Surrogate-model predictions

formula	symmetry	system	theory	result
ZnO (zinc monoxide)	-	Ag-Sc pair (Ag_Zn–Sc_Zn)	surrogate hybrid DFT (HSE06)	binding energy (positive if they attract) (between neutral defects) 1.97 eV
GaAs (gallium monoarsenide)	-	Nb-vacancy pair (Nb_Ga–Vac_Ga)	ML-estimated hybrid DFT (HSE06)	binding energy (positive if they attract) (Nb_Ga(+1) + v_Ga(-3) → Nb_Ga–v_Ga(-2)) 1.1 eV
GaN (gallium mononitride)	-	Cd-Nb pair (Cd_Ga–Nb_Ga)	surrogate hybrid DFT (HSE06)	binding energy (positive if they attract) (Cd_Ga(-1) + Nb_Ga(+1) → Cd_Ga–Nb_Ga(0)) 0.7 eV
diamond cubic Si	Fd-3m	Ag on Si's site next to interstitial Li	estimated hybrid DFT (HSE06)	binding energy (positive if they attract) (Ag_Si(-1) + Li_i(+1) → Ag_Si–Li_i(0)) 0.85 eV
AlN (aluminium nitride)	-	Sr-vacancy pair (Sr_Al–Vac_N)	surrogate hybrid DFT (HSE06)	binding energy (positive if they attract) (Fermi level at mid-gap) 2.16 eV
ceria (ceric oxide)	-	F-Ga pair (F_O–Ga_Ce)	estimated hybrid DFT (HSE06)	binding energy (positive if they attract) (F_O(+1) + Ga_Ce(-3) → F_O–Ga_Ce(-2)) 0.73 eV
baddeleyite-type hafnium(IV) oxide	-	Ag-As pair (Ag_Hf–As_Hf)	ML-predicted hybrid DFT (HSE06)	binding energy (positive if they attract) (Ag_Hf(-3) + As_Hf(-3) → Ag_Hf–As_Hf(-6)) -1.25 eV
monoclinic zirconium(IV) oxide	-	Mg-Mn pair (Mg_Zr–Mn_Zr)	ML-hybrid DFT (HSE06)	binding energy (positive if they attract) (Mg_Zr(0) + Mn_Zr(+1) → Mg_Zr–Mn_Zr(+1)) 0.54 eV
rutile tin(IV) oxide	-	C-F pair (C_O–F_i)	surrogate hybrid DFT (HSE06)	binding energy (positive if they attract) (C_O(+2) + F_i(-1) → C_O–F_i(+1)) 1.38 eV
h-boron nitride	-	In-W pair (In_B–W_B)	surrogate hybrid DFT (HSE06)	binding energy (positive if they attract) (In_B(0) + W_B(+2) → In_B–W_B(+2)) 0.53 eV
4H-carborundum	-	Cl-Cl pair (Cl_C–Cl_C)	ML-hybrid DFT (HSE06)	binding energy (positive if they attract) (Cl_C(0) + Cl_C(+1) → Cl_C–Cl_C(+1)) 1.04 eV
cubic diindium trioxide	-	C-Fe pair (C_O–Fe_In)	ML-predicted hybrid DFT (HSE06)	binding energy (positive if they attract) (C_O(+2) + Fe_In(-1) → C_O–Fe_In(+1)) 1.91 eV
2H-moly disulfide	P63/mmc	Al-C pair (Al_Mo–C_S)	surrogate hybrid DFT (HSE06)	binding energy (positive if they attract) (Fermi level at the valence band's top) 0.61 eV
cubic diamond (carbon)	-	F-Mg pair (F_C–Mg_C)	ML-estimated hybrid DFT (HSE06)	binding energy (positive if they attract) (between neutral defects) 6.88 eV
rhombohedral lanthanum aluminium oxide	R-3c	N-P pair (N_O–P_O)	estimated hybrid DFT (HSE06)	binding energy (positive if they attract) (N_O(+1) + P_O(+5) → N_O–P_O(+6)) 1.85 eV
alpha-quartz silicon(IV) oxide	P3221	Hf-Cr pair (Hf_Si–Cr_i)	ML-hybrid DFT (HSE06)	binding energy (positive if they attract) (between neutral defects) 0.61 eV